hexagonal tungsten disulfide (0001)/orthorhombic zinc orthostannate (010) [spinel (110)] | ML-r2SCAN+rVV10 with HSE06 band edges | hole barrier from the film into the substrate 0.85 eV
Tl3Ac2CeS6 (space group C2/m) | ML-r2SCAN+rVV10 | average electron effective mass 11.5 mₑ
CeMn4Al8 (space group I4/mmm), (100) surface | ML-r2SCAN | surface energy γ 1.45 J/m²
Y5Zr3Fe16As12 (space group P-62m) | ML-PBEsol | bulk resistivity at room temperature 194 uOhm cm